Estimates for ideal, clean interfaces

hexagonal C(0001)/IrO2(100) interface by ML-predicted r²SCAN+rVV10 → work of separation per unit area 0.44 J/m2